MgSrO2 [No. 62]
functional: ML-DFT (r2SCAN)
orientation-averaged linear expansion coefficient α(300 K): 11.8 ppm/°C

Sr2YSnO6 [P21/c]
functional: ML-DFT (r2SCAN)
orientation-averaged linear expansion coefficient α(300 K): 9.6 ppm/°C

Ti3Mg2Sb2O13 [No. 24]
functional: ML-r²SCAN, quasi-harmonic to first order
r2SCAN-calculated average linear thermal expansivity at T = 300 K: 5.5 ppm/°C

ordered Hf0.5Ti0.5N [No. 123]
functional: ML-DFT (r2SCAN)
orientation-averaged linear expansion coefficient α(300 K): 7.6 ppm/°C

Ni3ZnMnBa2O7 [No. 12]
functional: ML-r²SCAN+U
orientation-averaged linear expansion coefficient α(300 K): 12.0 ppm/°C

InLaS3 [No. 33]
functional: ML-r²SCAN, quasi-harmonic to first order
r2SCAN-calculated average linear thermal expansivity at T = 300 K: 11.2 ppm/°C

PtBi4PuCa2O12 [No. 4]
functional: ML-r²SCAN, quasi-harmonic to first order
r2SCAN-calculated average linear thermal expansivity at T = 300 K: 8.6 ppm/°C

trititanium tetranitride [No. 220]
functional: ML-DFT (r2SCAN)
orientation-averaged linear expansion coefficient α(300 K): 9.9 ppm/°C